Approximate values: calculated results with some random noise added.

As for the complex formed by a nitrogen-on-oxygen antisite and a substitutional boron impurity at the silicon site (N(O)–B(Si)) in sinoite (Si2N2O), the binding energy (positive if bound) for B(Si) (q = +1) + N(O) (q = +1) ⇌ (B(Si)–N(O)) (q = +2) with approximate hybrid DFT (HSE06) comes out at 1.92 eV.
For the complex formed by an oxygen monovacancy and a substitutional germanium impurity at the aluminum site (V(O)–Ge(Al)) in α-Al2O3 (remark: Ge_Al–v_O(-3) can rearrange into a lower defect; Ge_Al–v_O can rearrange into a lower defect; some electrons of Ge_Al(-3) may be the host's own), the binding energy (positive if bound) for Ge(Al) (q = -3) + V(O) (q = 0) ⇌ (Ge(Al)–V(O)) (q = -3) at the approximate PBE0 level of theory is about 3.1 eV.
Note on S on C's site next to S on C's site in 4H-SiC (P63mc): binding energy (positive if bound) for S(C) (q = 0) + S(C) (q = 0) ⇌ (S(C)–S(C)) (q = 0) with approximate hybrid DFT (HSE06) is about -0.13 eV.
Turning to the complex formed by a substitutional cadmium impurity at the gallium site and a substitutional cadmium impurity at the gallium site (Cd(Ga)–Cd(Ga)) in GaN, the approximate DFT (r2SCAN) binding energy (positive if bound) for Cd(Ga) (q = -1) + Cd(Ga) (q = -1) ⇌ (Cd(Ga)–Cd(Ga)) (q = -2) amounts to about -1.14 eV.
Checked the approximate PBE0 binding energy (positive if bound) for V(O) (q = +2) + H(i) (q = +1) ⇌ (V(O)–H(i)) (q = +3) for the complex formed by a hydrogen interstitial and an oxygen monovacancy (H(i)–V(O)) in α-quartz SiO2 (#154) (remark: v_O–H_i(+3) is lower with its parts further apart; v_O–H_i(+3) may not be converged) and got about -1.70 eV.
Entry for the complex formed by a lanthanum monovacancy and a substitutional zirconium impurity at the lanthanum site (V(La)–Zr(La)) in A-type La2O3 (remark: the host may rearrange around Zr_La–v_La(0); the host may rearrange around v_La(-1)): approximate PBE0 binding energy (positive if bound) for Zr(La) (q = +1) + V(La) (q = -1) ⇌ (Zr(La)–V(La)) (q = 0) = about 0.97 eV.
The approximate PBE0 value of the binding energy (positive if bound) for C(O) (q = 0) + V(O) (q = 0) ⇌ (C(O)–V(O)) (q = 0) for the complex formed by an oxygen monovacancy and a substitutional carbon impurity at the oxygen site (V(O)–C(O)) in beta-Ga2O3 (#12) is 0.37 eV.
For reference, the approximate PBE0 binding energy (positive if bound) for Mg(Hf) (q = 0) + Nb(Hf) (q = +1) ⇌ (Mg(Hf)–Nb(Hf)) (q = +1) for the complex formed by a substitutional niobium impurity at the hafnium site and a substitutional magnesium impurity at the hafnium site (Nb(Hf)–Mg(Hf)) in monoclinic HfO2 (remark: the host may rearrange around Mg_Hf–Nb_Hf(+1)) is 0.31 eV.
As for the complex formed by a substitutional zinc impurity at the aluminum site and a substitutional carbon impurity at the oxygen site (Zn(Al)–C(O)) in alpha-Al2O3 (remark: C_O–Zn_Al(-3) has rearranged away from the named sites), the binding energy (positive if bound) for C(O) (q = -2) + Zn(Al) (q = -1) ⇌ (C(O)–Zn(Al)) (q = -3) with approximate DFT (r2SCAN) comes out at about -0.33 eV.
